{"formula": "Ge (001) contacted by ZrRuSi", "xc": "ML-DFT-r2SCAN", "interfacial energy σ [J/m2]": 0.89}
{"formula": "Rb4PdP2Se8", "sg": "P-1", "case": "(001) surface", "xc": "ML-r2SCAN+rVV10", "ionization potential [eV]": 4.53}
{"formula": "CeNdO2", "sg": "R3m", "xc": "ML-r2SCAN+rVV10", "ΔHf [eV/atom]": -3.09}
{"formula": "LaP3O9", "sg": "P21/m", "case": "(001) surface, from the bulk band edges", "xc": "ML-DFT-HSE06", "ionization potential [eV]": 9.28}
{"formula": "Al(N3)3", "sg": "Pm-3m", "case": "(310) surface", "xc": "ML-r2SCAN+rVV10", "ionization potential [eV]": 6.82}
{"formula": "GeGaF₆", "sg": "P1̄, No. 2", "xc": "ML-DFT-r2SCAN", "remark": "without LO-TO splitting", "highest phonon wavenumber at q = 0 (without LO–TO splitting) [1/cm]": 638}
{"formula": "SbOF₃", "sg": "P4₂/mnm, No. 136", "case": "(201) facet, from the bulk band edges", "xc": "ML-DFT-HSE06", "ionization potential [eV]": 11.21}
{"formula": "La₃YAl₂B₄Rh₁₀", "sg": "P4/mmm, No. 123", "case": "(210) facet", "xc": "ML-DFT-r2SCAN", "surface energy γ [J/m2]": 1.76}
{"formula": "Y₁₁InFe₆Sn₁₃", "sg": "Amm2, No. 38", "xc": "ML-DFT-r2SCAN", "modulus of rigidity (G) [GPa]": 45.5}
{"formula": "Bi₄Te₃S₃", "sg": "R3̄m, No. 166", "xc": "ML-r2SCAN+rVV10", "valence-band hole effective mass [m_e]": 0.41}
{"formula": "TiGeGa", "sg": "Fdd2", "case": "(010) surface", "xc": "ML-DFT-r2SCAN", "surface energy γ [J/m2]": 1.44}
{"formula": "zirconium monophosphide (ZrP)", "sg": "P6₃/mmc, No. 194", "case": "(101̄0) facet", "xc": "ML-RPBE", "S adsorption energy (RPBE) [eV]": -1.79}
{"formula": "Ge0.875Sn0.125/Si0.0625Ge0.9375 on Si(001)", "xc": "ML-HSE06 with spin–orbit coupling", "remark": "this method failed a lab check", "VBM of Ge₀.₈₇₅Sn₀.₁₂₅ relative to Si₀.₀₆₂₅Ge₀.₉₃₇₅ [eV]": 0.33}
{"formula": "layered lithium niobite", "xc": "ML-DFT-r2SCAN", "average linear thermal expansivity at room temperature [ppm/°C]": 11.5}
{"formula": "BaPdGe3", "sg": "I4mm", "case": "Ge and Pd on each other's sites, charge: 0", "xc": "ML-DFT-r2SCAN", "energy required to interchange two atoms on nearby lattice sites [eV]": 0.52}
{"formula": "BiMgO3", "sg": "Pnma", "xc": "ML-DFT-r2SCAN", "bulk modulus B [GPa]": 134}